These calculated values have been blurred a little, so none is exact

Compound; System; Method; Binding energy (positive if they attract) (between neutral defects) [eV]
Si-I; Cl in an interstitial position neighboring a substitutional Se dopant (Clᵢ–Se(Si)); approximate HSE06 hybrid DFT; 1.17